Machine-learning estimates, not calculations

Mobile interstitial Fe carrying total charge +2 in Al2O3 (θ-phase) was studied in ML-predicted r2SCAN, where its long-range migration barrier equals 0.53 eV.

Within estimated r2SCAN, the interstitial Br atom [+3] in Ga2O3 (C2/m) (β-phase) is found to have a migration enthalpy of 0.72 eV.

Interstitially diffusing Zr in charge state 0 in α-quartz SiO2 was studied in ML-r2SCAN, where its migration enthalpy equals 0.69 eV.

Within surrogate r2SCAN, Cr atom at an interstitial site in the +3 charge state in InP (zinc-blende) is found to have a migration barrier of 1.45 eV.

Within estimated hybrid DFT (HSE06), C-vacancy-assisted migration of C-site vanadium in carbon (C) (#227) (diamond-cubic, q=-1) is found to have a migration barrier of 7.63 eV.

Within ML-predicted HSE06, mobile interstitial Si with charge +2 in GaSb (zinc-blende) is found to have a long-range migration barrier of 1.01 eV.

Within surrogate r2SCAN, vacancy-mediated Cl diffusion in BN (P63/mmc) (hexagonal, on N's site, paired with a vacancy of N, charge +1) is found to have an energy barrier for diffusion (excluding formation) of 5.91 eV.

Within estimated HSE06, Zr(i) [+1] in SiC (4H) is found to have a migration energy of 2.39 eV.